Surrogate-model predictions for materials that may not exist (not simulated directly):

At the ML-r2SCAN level, La₈CaSc₂ (space group C2/m) shows a C12 of 15 GPa. At the ML-r2SCAN level, Mg16Al13 (space group Cm) shows a lowest plasmon energy of 13 eV.